Surrogate-model predictions

Crystal  Method  Remark  Result
P63/mmc titanium (10-10)/R-3m RbTmS2 (10-11) interface  ML-predicted r²SCAN+rVV10  this method failed a lab check: work of separation  work of interfacial separation 1.5 J/m^2
magnesium silicon nitride (100) (β-NaFeO2 type) with a lead (001) overlayer  ML-predicted r²SCAN+rVV10  this method failed its lab check  work of separation (WoS) 0.9 J/m^2
P-62m palladium silicide (11-21)/I4/mcm Ta5Ge3 (110) interface  ML-predicted r²SCAN+rVV10  -  work of interfacial separation 3.8 J/m^2
I4/mmm indium (101)/R-3m PdCoO2 (01-12) interface  ML-predicted r²SCAN+rVV10  -  work of interfacial separation 1.6 J/m^2
Pm-3m tetrairon nitride (111)/Pm-3m TaIr3 (111) interface  ML-predicted r²SCAN+rVV10  -  work of interfacial separation 5.3 J/m^2
P63/mmc AuSn (10-10)/Fm-3m zirconium nitride (100) interface  ML-predicted r²SCAN+rVV10  -  work of interfacial separation 1.3 J/m^2
P6/mmm ThNi2 (10-10)/Cmcm YGe (001) interface  ML-predicted r²SCAN+rVV10  -  work of interfacial separation 3.5 J/m^2
R-3m magnesium cyanamide (01-12)/I-42d magnesium germanium arsenide (100) interface  ML-predicted r²SCAN+rVV10  -  work of interfacial separation 0.5 J/m^2
P-4m2 InGaAs2 (112) [zincblende (110)]/R-3m lithium cobalt oxide (10-14) interface  ML-predicted r²SCAN+rVV10  -  work of interfacial separation 0.9 J/m^2
Pm-3m NbRh3 (111)/Fd-3m LuRh2 (111) interface  ML-predicted r²SCAN+rVV10  -  work of interfacial separation 4.5 J/m^2
I4/mmm Gd2BiO2 (101)/R-3m barium hexafluorotitanate (01-12) interface  ML-predicted r²SCAN+rVV10  this method failed a lab check: work of separation  work of interfacial separation 1.3 J/m^2
Pm-3m ErMg (100)/P-3m1 thulium oxysulfide (01-11) interface  ML-predicted r²SCAN+rVV10  this method failed a lab check: work of separation  work of interfacial separation 2.4 J/m^2